Compound, Space group, Theory, Long-wavelength refractive index
BaAg2SiSeS3, Cm, ML-r2SCAN shifted to the HSE06 gap, 2.40
C9H14O3, P-1, ML-r2SCAN+rVV10 shifted to the HSE06 gap, 1.597
gallium rhodium bromide (Ga2RhBr8), Cm, ML-r2SCAN+U+rVV10 shifted to the HSE06 gap, 2.04
bismuth tribromide (BiBr3), R-3, ML-r2SCAN+rVV10 shifted to the HSE06 gap, 2.29
CoCaAlO4, C2/m, ML-r2SCAN+U shifted to the HSE06 gap, 1.99
Ba3LaPaIn2As6, P222, ML-r2SCAN+rVV10 shifted to the HSE06 gap, 3.50
SrTiO3, Pm-3m, ML-r2SCAN shifted to the HSE06 gap, 2.24
RhTeTaO6, P42nm, ML-r2SCAN shifted to the HSE06 gap, 2.48
Si12H10ClIN2, P-1, ML-r2SCAN+rVV10 shifted to the HSE06 gap, 2.38
potassium terbium iodide (KTbI4), P2/m, ML-r2SCAN+rVV10 shifted to the HSE06 gap, 1.93
Sr7Hf(BO3)6, R-3, ML-r2SCAN shifted to the HSE06 gap, 1.69
intermetallic K3NaMg2Sn2, Pm, ML-r2SCAN shifted to the HSE06 gap, 3.61
lead iron iodide (PbFe2I8), C2/m, ML-r2SCAN+U+rVV10 shifted to the HSE06 gap, 2.31
CaWON2, P1, ML-r2SCAN+U shifted to the HSE06 gap, 2.85
KMnGaP2O8, P2_1/c, ML-r2SCAN+U shifted to the HSE06 gap, 1.597
MgAl5O9Br, P1, ML-r2SCAN+U shifted to the HSE06 gap, 1.70
lanthanum cobalt aluminum oxide (LaCo2AlO5), P-1, ML-r2SCAN+U shifted to the HSE06 gap, 1.99
KSb(SO4)2, P2_1/c, ML-r2SCAN shifted to the HSE06 gap, 1.71
Sr2FeRuO6, Fm-3m, ML-r2SCAN+U shifted to the HSE06 gap, 2.48
Na2SnTeO6, P2_1/c, ML-r2SCAN shifted to the HSE06 gap, 1.90
strontium orthophosphate (Sr3(PO4)2), R-3m, ML-r2SCAN shifted to the HSE06 gap, 1.71
Mg2Sb2O7, P3_2, ML-r2SCAN+U shifted to the HSE06 gap, 1.85
Na2Ca3PuS6, Pc, ML-r2SCAN shifted to the HSE06 gap, 2.23
copper scandium tungsten oxide (CuScW2O8), C2/c, ML-r2SCAN shifted to the HSE06 gap, 2.55
Rb2GaO2(OH), Pnma, ML-r2SCAN shifted to the HSE06 gap, 1.64
BaPbSiS4, C2/c, ML-r2SCAN+rVV10 shifted to the HSE06 gap, 2.40
La3Mn2Fe6CuO16, Imm2, ML-r2SCAN+U shifted to the HSE06 gap, 2.31
lead bismuth fluoride (PbBiF7), P2_1, ML-r2SCAN shifted to the HSE06 gap, 1.72
CaMgTl4Pb2S8, P2/m, ML-r2SCAN+rVV10 shifted to the HSE06 gap, 3.11
RbSc(PtO3)2, R-3, ML-r2SCAN shifted to the HSE06 gap, 2.10
diarsenic pentaselenide (As2Se5), C2/c, ML-r2SCAN+rVV10 shifted to the HSE06 gap, 3.11
scandium rhenium bromide (ScReBr4), C2/m, ML-r2SCAN+rVV10 shifted to the HSE06 gap, 2.38